Approximate values from a learned model for known or invented materials

tetragonal SrO2 (001) on top of cubic MgSc2S4 (110) was studied in ML-r2SCAN+rVV10 with HSE06 band edges, where its valence offset (film less substrate) equals -0.25 eV. cubic HfO2 (110) on top of cubic ThNiSn (110) was studied in ML-r2SCAN+rVV10 with HSE06 band edges, where its valence offset (film less substrate) equals -3.99 eV.